{"formula": "rhombohedral SnK₄Br₆", "sg": "R3̄c", "xc": "ML-r²SCAN+rVV10", "bulk modulus K [GPa]": 16.6}
{"formula": "tetragonal MgLa₂O₂Te₂", "sg": "P4₂/nmc", "xc": "ML-r2SCAN meta-GGA", "bulk modulus K [GPa]": 57}
{"formula": "W2NiPd3", "sg": "Pmm2", "xc": "ML-r2SCAN meta-GGA", "bulk modulus K [GPa]": 261}
{"formula": "tetragonal Ta₂Co₃O₈", "sg": "I4₁/a", "xc": "ML-r²SCAN+U", "bulk modulus K [GPa]": 168}
{"formula": "orthorhombic AlMgCsS₃", "sg": "C222₁", "xc": "ML-r²SCAN+rVV10", "bulk modulus K [GPa]": 28.9}
{"formula": "BeSnBi2", "sg": "P-3m1", "xc": "ML-r²SCAN+rVV10", "bulk modulus K [GPa]": 47.9}
{"formula": "orthorhombic MgBiO₂Cl", "sg": "Imma", "xc": "ML-r²SCAN+rVV10", "bulk modulus K [GPa]": 57}
{"formula": "orthorhombic Cu₄Mn", "sg": "Cmmm", "xc": "ML-r2SCAN meta-GGA", "bulk modulus K [GPa]": 142}
{"formula": "orthorhombic Pd₆SnAgCo", "sg": "Pmmm", "xc": "ML-r2SCAN meta-GGA", "bulk modulus K [GPa]": 162}
{"formula": "tetragonal PtBi₃Sr₂Ge₄", "sg": "P4̄m2", "xc": "ML-r2SCAN meta-GGA", "bulk modulus K [GPa]": 55}
{"formula": "Al3SbSe3O12", "sg": "Cm", "xc": "ML-DFT (PBEsol)", "bulk modulus K [GPa]": 60}
{"formula": "orthorhombic MnNbB₂", "sg": "Pnma", "xc": "ML-r2SCAN meta-GGA", "bulk modulus K [GPa]": 236}
{"formula": "cubic IrTb₃Br₃", "sg": "I4₁32", "xc": "ML-r²SCAN+rVV10", "bulk modulus K [GPa]": 38.8}
{"formula": "orthorhombic InLaSe₃", "sg": "Cmcm", "xc": "ML-r²SCAN+rVV10", "bulk modulus K [GPa]": 67}
{"formula": "tetragonal ordered Hg₀.₅Cd₀.₅I₂", "sg": "I4̄", "xc": "ML-DFT-LDA", "bulk modulus K [GPa]": 13.5}
{"formula": "trigonal TiRaTeO₆", "sg": "P3̄1c", "xc": "ML-r2SCAN meta-GGA", "bulk modulus K [GPa]": 97}
{"formula": "monoclinic C₇H₈S", "sg": "P2₁/c", "xc": "ML-r²SCAN+rVV10", "bulk modulus K [GPa]": 11.0}
{"formula": "monoclinic LaOHS", "sg": "P2₁/m", "xc": "ML-r2SCAN meta-GGA", "bulk modulus K [GPa]": 60}
{"formula": "orthorhombic RhCoSi₄", "sg": "Pmma", "xc": "ML-r2SCAN meta-GGA", "bulk modulus K [GPa]": 178}
{"formula": "trigonal InNiBaO₄", "sg": "P3", "xc": "ML-r²SCAN+U", "bulk modulus K [GPa]": 109}
{"formula": "tetragonal HfK₄Ge₂S₃O₄", "sg": "P4₂/nmc", "xc": "ML-r²SCAN+rVV10", "bulk modulus K [GPa]": 43.3}
{"formula": "monoclinic NaBP₂O₇", "sg": "P2₁/c", "xc": "ML-r2SCAN meta-GGA", "bulk modulus K [GPa]": 46.2}
{"formula": "rhombohedral ZnPt₂Sr", "sg": "R3̄m", "xc": "ML-r2SCAN meta-GGA", "bulk modulus K [GPa]": 103}
{"formula": "Na3BaLu5O10", "sg": "P-1", "xc": "ML-r2SCAN meta-GGA", "bulk modulus K [GPa]": 104}